Surrogate-model predictions

Compound, Functional, Remark, Interfacial work of separation [J/m^2]
I4/mmm Pa(101) on Amm2 BaTiO3(100), estimated r2SCAN+rVV10, this method failed a lab check: work of separation, 2.9
ZrSiS(001) deposited on TiAl(001), estimated r2SCAN+rVV10, -, 2.9
I41/amd LuPO4(100) on I41/amd YPO4(100), estimated r2SCAN+rVV10, -, 2
P6222 NbGe2(0001) on P3121 GaAsO4(0001), estimated r2SCAN+rVV10, this method failed a lab check: work of separation, 2.1
Ru(0001) on W-ended WC(0001) (tungsten carbide structure), estimated r2SCAN+rVV10, "this method has passed no lab check, and failed one on pairs that react", 6.1
ZrTe(10-10) deposited on Zr5Al3C(10-10), estimated r2SCAN+rVV10, -, 1.7
Ti3Se4(10-10) deposited on IrF3(01-12), estimated r2SCAN+rVV10, this method failed a lab check: work of separation, 1.9
Fd-3m Mg2GeO4(111) on R-3m Al4C3(0001), estimated r2SCAN+rVV10, -, 1.8
Pt2Ge3(100) deposited on YB4(110), estimated r2SCAN+rVV10, -, 3.1
KMgH3(100) deposited on ZnAl2Se4(001), estimated r2SCAN+rVV10, -, 1.1
Fm-3m Al(111) on P6/mmm ThIr5(10-10), estimated r2SCAN+rVV10, -, 4.2
Pm-3m NiAl(110) on P6/mmm ScB2(0001), estimated r2SCAN+rVV10, -, 4.1
Pd(100) deposited on InGa3N4(010) [wurtzite (11-20)], estimated r2SCAN+rVV10, this method failed a lab check: work of separation, 2.6
P-6m2 TaN(10-10) on P4/mmm TaRu(110), estimated r2SCAN+rVV10, -, 3.8
Pn-3m Cu2O(110) on Pnma LaYO3(001), estimated r2SCAN+rVV10, -, 1.8
YVO4(100) deposited on Sb2TeSe2(0001), estimated r2SCAN+rVV10, -, 0.3